Estimates, from a fitted model

Columns: ML-estimated incompressibility [GPa]; ML-estimated enthalpy of formation [eV/atom]; ML-estimated Debye temperature θ_D [kelvin]; ML-estimated elastic modulus [GPa]
EuFe2As1.9P0.1: 45.1, -0.68, 244, 88
Al2Ge0.935O4.408F0.23H1.77: 78, -2.38, 561, 128
IrAsO4: 140, -1.12, 395, 165
PH4V4O6I: 70, -1.72, 379, 97
Ti2N2O: 197, -2.05, 628, 241
NbZr2: 107, -0.06, 184, 55
Ca2Y(NiO2)4: 153, -2.25, 523, 193
MnCoZnO4: 179, -1.76, 497, 168
TiNbGaC: 183, -0.72, 547, 279
triclinic SrRu0.99Hf0.01F6 [P-1, No. 2]: 47.5, -2.83, 309, 61
GaSe2: 29.6, -0.61, 208, 42.7
Sm2Cd2Te7: 39.8, -0.94, 182, 48.8
BaP: 37.3, -1.18, 223, 51
V0.8924Cr0.0776Sb2: 83, -0.17, 251, 103
LaSi3: 79, -0.51, 405, 123
LiSc0.99Fe0.01GeO4: 125, -2.80, 582, 153